formula	symmetry	functional	Young's modulus [GPa]
As6Bi17HoTe18	No. 1	ML-r2SCAN+rVV10	45
HfZrNO	Cmcm	ML-r2SCAN meta-GGA	309
KMoO6ScSr	No. 1	ML-r2SCAN meta-GGA	198
CoPt2Sn	No. 123	ML-r2SCAN meta-GGA	207